Surrogate-model predictions

Compound	Functional	Remark	Work of separation [J/m²]
Ni2B(110)/BaSiF6(11-20)	surrogate r²SCAN+rVV10	this method failed a lab check: work of separation	0.5
Ir2Si(001)/TiNb3O6(10-11)	surrogate r²SCAN+rVV10	this method failed a lab check: work of separation	1.6
Gd2BiO2(103)/PtGe2(010)	surrogate r²SCAN+rVV10	-	1.1
Pnnm NiSb2(010) on P21/c NdS2(100)	surrogate r²SCAN+rVV10	this method failed a lab check: work of separation	0.7
Cmcm HfSi2(001) on I4/mmm Ba2PbO4(110)	surrogate r²SCAN+rVV10	this method failed a lab check: work of separation	2.8
Fm-3m Yb(111) on Pm-3m ScAl3(111)	surrogate r²SCAN+rVV10	-	2
TiB(101)/VN(100)	surrogate r²SCAN+rVV10	-	3.8
Al(001) coating on orthorhombic perovskite-type CaTiO3(100)	surrogate r²SCAN+rVV10	this method failed a lab check: a work of adhesion's change between two substrates	1.1
NiMnSb(110)/PtSe2(0001)	surrogate r²SCAN+rVV10	-	0.9
Ti2GaN(10-10)/ZnF2(110)	surrogate r²SCAN+rVV10	this method failed a lab check: work of separation	1.3
CoGe2(110)/HoMg(110)	surrogate r²SCAN+rVV10	-	3
YbSi2(10-11)/Pd5B2(201)	surrogate r²SCAN+rVV10	-	2.8
TiC(100)/TmAu(111)	surrogate r²SCAN+rVV10	-	2.2
Sc3InN(100)/NbSi2(10-10)	surrogate r²SCAN+rVV10	-	2.9
Zr3GeO8(001)/ferroelectric orthorhombic ZrO2(110)	surrogate r²SCAN+rVV10	-	2.1
MgMoN2(10-10)/OsAs2(010)	surrogate r²SCAN+rVV10	-	1.9